# A fitted model's guesses for real and hypothetical materials (not calculations)

| compound | symmetry | system | theory | remark | result |
|---|---|---|---|---|---|
| ordered Hf0.75Ti0.25Zn3 | P4/mmm, No. 123 | - | ML-r2SCAN | - | bulk modulus 113 GPa |
| ReOsAl2P | R3m, No. 160 | (11-20) surface | ML-r2SCAN | - | γ_surf 2.0 J m⁻² |
| W | Pm-3n, No. 223 | dilute Rh solute | ML-r2SCAN | - | solution enthalpy referenced to the pure solute element 0.0 eV |
| YGa4H2N5 | P3m1, No. 156 | - | ML-HSE06 | - | predicted band-gap energy 2.7 eV |
| amorphous Si61B32C7 at 2.505 g/cm³ | - | - | ML-r2SCAN+rVV10 | a learned potential made the glass | modulus of elasticity 160 GPa |
| Ag (111) on top of CaTiO3 (001) (orthorhombic perovskite type) | - | - | ML-r2SCAN+rVV10 with HSE06 band edges | - | n-type Schottky barrier 0.4 eV |
| a-As63Sb10Se6S21 | - | - | ML-r2SCAN+D3 | a learned potential made the glass | energy of formation per atom 0.0 eV per atom |
| a-Ge30Te4Se66 | - | - | ML-r2SCAN with HSE06's shift | a learned potential made the glass; this method failed a lab check | predicted optical band gap (Tauc) 1.6 eV |
| SrWO4 | I41/a | Ta on W's site | ML-DD-RSH-CAM | further charges may be stable | (+/0) charge transition level above the VBM 2.2 eV |
| Cs2TlCuF6 | Fm-3m, No. 225 | - | ML-r2SCAN | - | bulk modulus 53 GPa |
| GdYO2(OH)2 | Pm | at 300 K | ML-r2SCAN | - | monoisotopic lattice thermal conductivity 7 W/m-K |
| GaOF | R-3m, No. 166 | F vacancy (V(F)) | ML-HSE06 | further charges may be stable | (0/−) charge transition level above the VBM 4.5 eV |